{"formula": "F7GaMgNa2 weberite", "xc": "ML-r²SCAN", "remark": "without LO-TO splitting", "highest phonon wavenumber at q = 0 (without LO–TO splitting) [1/cm]": 613}